| formula | space group | method | remark | estimated band-gap energy [eV] |
|---|---|---|---|---|
| WNb4Se8 | P63/mmc, hexagonal | ML-HSE06 | - | 0.0 |
| SrSiSnPd3 | P6/mmm | ML-HSE06 | - | 0.0 |
| VB4O7 | Cmcm | ML-HSE06 | - | 4.3 |
| FeCaLiN2 | P21/c, monoclinic | ML-G0W0 with spin-orbit coupling | - | 2.1 |
| ZnY6Si2S14 | P3, trigonal | ML-HSE06 | - | 3.1 |
| BaAuSn2 | Cmcm | ML-HSE06 | - | 0.0 |
| BiCuF5 | C2/c | ML-HSE06 | - | 4.5 |
| Pt2YO6 | P-31m, trigonal | ML-HSE06 | - | 0.0 |
| TbGeO3Cl | C2/m, monoclinic | ML-HSE06 | 4f levels left out | 5.9 |
| Ca2OI2 | Pnma, orthorhombic | ML-G0W0 with spin-orbit coupling | - | 5.4 |
| ordered Mg0.5Cd0.5GeAs2 | I-4, tetragonal | ML-HSE06 | - | 1.1 |
| Ni16CuMn6Ge2P10 | P4/nmm, tetragonal | ML-HSE06 | - | 0.0 |